Learned estimates of DFT results for real and hypothetical materials

We ran ML-HSE06 hybrid DFT on RaGa(BO3)F2 (P63/m) and found that its predicted band gap is 7.0 eV. We ran ML-r2SCAN+rVV10 with HSE06 band edges on CuInS2(110) with a SnF3(100) overlayer and found that its valence offset (film less substrate) is -2.2 eV. When a Ca2N contact to monolayer MoSSe (S side down) is calculated with ML-r2SCAN+rVV10 with HSE06 band edges (remark: this method failed a lab check), the electron barrier is 0.4 eV. We ran ML-r2SCAN meta-GGA on crystalline Ti3Nb on a-HfO2, interfacial oxygen 7 nm⁻² (remark: a learned potential made the glass) and found that its unrelaxed work of separation is 3.4 J/m². We ran ML-r2SCAN with HSE06 band edges on CdZnTe2(001) with a MoIr overlayer (remark: this method failed a lab check) and found that its electron barrier is 0.9 eV. We ran ML-r2SCANh on CdGa20P20Te (P3) and found that its formation energy is -0.5 eV/atom. When Y3Ge4(001) on a ZnSe(100) substrate is calculated with ML-r2SCAN+rVV10 with HSE06 band edges (remark: this method failed a lab check), the electron barrier is 0.9 eV. We ran ML-r2SCAN meta-GGA on amorphous 54TiO2·20.4Nb2O5·17.5Al2O3·8Ta2O5 (remark: a learned potential made the glass) and found that its static dielectric constant is 20. We ran ML-r2SCAN+rVV10 with HSE06 band edges on Co(0001) bonded to Ca-terminated orthorhombic perovskite-structured CaSnO3(010) and found that its electron barrier is 0.5 eV. We ran ML-r2SCAN and r2SCAN+rVV10 on RbAcSeS (R3m) and found that its electronic permittivity is 4.3. When Ba on ZnO(0001) is calculated with ML-r2SCAN with HSE06 band edges (remark: this method failed a lab check), the electron barrier is -0.7 eV. When Fm-3m ErAs(100) on P63/mmc CaIn2P2(10-10) is calculated with ML-r2SCAN+rVV10 with HSE06 band edges (remark: this method failed a lab check; 4f levels left out), the electron barrier is 1.5 eV.